Machine-learning estimates, not calculations

## TaC(100)/CaCN₂(011̄2) stack
surrogate r2SCAN+rVV10 results
remark: this method failed a lab check: work of separation
work per unit area to separate the interface into two free surfaces: 0.86 J/m²

## V₃Ge(110)/δ-NbN(100) stack
surrogate r2SCAN+rVV10 results
work per unit area to separate the interface into two free surfaces: 4.27 J/m²

## BaPd(111)/HfRu(110) stack
surrogate r2SCAN+rVV10 results
work per unit area to separate the interface into two free surfaces: 2.22 J/m²

## Mg(0001)/SrPd₅(0001) stack
surrogate r2SCAN+rVV10 results
work per unit area to separate the interface into two free surfaces: 3.87 J/m²

## bcc W(110)/BaS(100) stack
surrogate r2SCAN+rVV10 results
remark: this method failed a lab check: work of separation
work per unit area to separate the interface into two free surfaces: 1.19 J/m²

## TiTc(100)/Sc₃InN(100) stack
surrogate r2SCAN+rVV10 results
work per unit area to separate the interface into two free surfaces: 4.95 J/m²

## Hf₃Ge₂(110)/MgI₂(0001) stack
surrogate r2SCAN+rVV10 results
remark: this method failed a lab check: work of separation
work per unit area to separate the interface into two free surfaces: 0.34 J/m²

## Fm-3m Rb2SnCl6(100) on Pna21 CdP2(010)
surrogate r2SCAN+rVV10 results
work per unit area to separate the interface into two free surfaces: 0.36 J/m²

## Mg(0001) on a LaScO₃(100) substrate
surrogate r2SCAN+rVV10 results
remark: this method failed a lab check: a work of adhesion's change between two substrates
reversible work per unit area to separate the interface into two free surfaces: 1.01 J/m²

## AgI(110)/ZnSe₂(100) stack
surrogate r2SCAN+rVV10 results
work per unit area to separate the interface into two free surfaces: 0.37 J/m²

## CuInO₂(011̄2)/CaCrO₄(110) stack
surrogate r2SCAN+rVV10 results
work per unit area to separate the interface into two free surfaces: 0.79 J/m²

## I4/mmm Y2BiO2(001) on P4/mmm PdHg(101)
surrogate r2SCAN+rVV10 results
work per unit area to separate the interface into two free surfaces: 2.58 J/m²

## Fm-3m TbTe(100) on P63/mmc Ru(10-11)
surrogate r2SCAN+rVV10 results
work per unit area to separate the interface into two free surfaces: 2.66 J/m²

## MgTe₂(100)/Mg₂Sn(110) stack
surrogate r2SCAN+rVV10 results
work per unit area to separate the interface into two free surfaces: 0.69 J/m²

## SmRh(111)/Sc₂Te₃(001) stack
surrogate r2SCAN+rVV10 results
remark: this method failed a lab check: work of separation
work per unit area to separate the interface into two free surfaces: 1.76 J/m²

## CuPd(110) on an IrSi(011) substrate
surrogate r2SCAN+rVV10 results
remark: this method has passed no lab check, and failed one on pairs that react
reversible work per unit area to separate the interface into two free surfaces: 3.27 J/m²

## Pd₃Te₂(110)/CuTe(001) stack
surrogate r2SCAN+rVV10 results
work per unit area to separate the interface into two free surfaces: 0.55 J/m²

## hexagonal MoTe₂(0001)/CsICl₂(112̄0) stack
surrogate r2SCAN+rVV10 results
work per unit area to separate the interface into two free surfaces: 0.2 J/m²

## Ca(100)/TiGa₃(001) stack
surrogate r2SCAN+rVV10 results
work per unit area to separate the interface into two free surfaces: 2.02 J/m²

## TiSi(110)/PdCu₃(110) stack
surrogate r2SCAN+rVV10 results
work per unit area to separate the interface into two free surfaces: 3.68 J/m²

## Bi₂Ir₂O₇(110)/Y₃TaO₇(100) stack
surrogate r2SCAN+rVV10 results
remark: this method failed a lab check: work of separation
work per unit area to separate the interface into two free surfaces: 2.42 J/m²

## rhombohedral LaAlO₃(112̄0)/InNbO₄(110) stack
surrogate r2SCAN+rVV10 results
work per unit area to separate the interface into two free surfaces: 2.17 J/m²

## Pb(111) on a SrMoO₄(001) substrate
surrogate r2SCAN+rVV10 results
remark: this method failed a lab check: a work of adhesion's change between two substrates
reversible work per unit area to separate the interface into two free surfaces: 0.35 J/m²

## hexagonal C(0001)/TaC(100) stack
surrogate r2SCAN+rVV10 results
work per unit area to separate the interface into two free surfaces: 0.61 J/m²

## MoP(101̄0)/TmTl(111) stack
surrogate r2SCAN+rVV10 results
work per unit area to separate the interface into two free surfaces: 2.56 J/m²

## R3c BiFeO3(11-20) on I-42d CuBSe2(101)
surrogate r2SCAN+rVV10 results
work per unit area to separate the interface into two free surfaces: 1.16 J/m²

## LiTl(100)/Sc₂C(0001) stack
surrogate r2SCAN+rVV10 results
work per unit area to separate the interface into two free surfaces: 2.08 J/m²

## Sr₃P₂O₈(011̄2)/Ca₂PI(101̄4) stack
surrogate r2SCAN+rVV10 results
work per unit area to separate the interface into two free surfaces: 0.71 J/m²

## Bi₂Ru₂O₇(111)/CoPt(101) stack
surrogate r2SCAN+rVV10 results
work per unit area to separate the interface into two free surfaces: 1.81 J/m²

## Fe(110) on B-ended ReB2(0001) (rhenium diboride structure)
surrogate r2SCAN+rVV10 results
remark: this method has passed no lab check, and failed one on pairs that react
reversible work per unit area to separate the interface into two free surfaces: 4.79 J/m²

## R-3m Pt3Te4(0001) on Cmcm ZrTe5(010)
surrogate r2SCAN+rVV10 results
work per unit area to separate the interface into two free surfaces: 0.28 J/m²

## HfC(100)/SiC₂N₄(100) stack
surrogate r2SCAN+rVV10 results
remark: this method failed a lab check: work of separation
work per unit area to separate the interface into two free surfaces: 1.19 J/m²